{"formula": "Ba3In3Sn", "sg": "#12", "xc": "ML-DFT (r2SCAN)", "energy of formation [eV per atom]": -0.6}
{"formula": "CaGd2O4", "sg": "#62", "case": "neutral calcium vacancy (VCa), Ca-rich limit", "xc": "ML-DFT (r2SCAN)", "defect formation energy [eV]": 8.3}
{"formula": "BaFe2Sb2", "sg": "#139", "xc": "ML-DFT (r2SCAN)", "predicted band gap [eV]": 0.0}
{"formula": "BaTe4O9", "sg": "#15", "case": "fluorine-on-oxygen substitution (FO), under the most favorable growth conditions for the defect", "xc": "ML-r2SCAN with HSE06 band edges", "remark": "further charges may be stable", "formation energy with Fermi level in mid gap [eV]": 0.7}